Surrogate-model predictions for real and hypothetical materials (not first-principles results)

| Crystal | Theory | Remark | Schottky barrier to the conduction band [eV] |
|---|---|---|---|
| monolayer WSi2N4 on NiAl(110) | ML-r²SCAN+rVV10 with HSE06 band edges | this method failed a lab check | 1.64 |